Surrogate-model predictions

4H-SiC, Au_Si substitutional defect with F occupying one C site as its nearest neighbour / surrogate HSE06 (remark: shallow levels aren't counted) / distance of the 0/-1 level below the conduction band 1 eV
alpha-Al2O3 in R-3c, O_i interstitial beside K at an Al site / estimated HSE06 (remark: shallow levels aren't counted) / energy of the +2/+1 transition below the conduction band bottom 7.61 eV
monoclinic ZrO2, complex of S at a site normally held by O and a vacancy on the Zr sublattice at nearest-neighbour separation / surrogate HSE06 (remark: shallow levels aren't counted) / +4/+2 thermodynamic level below the CBM 3.34 eV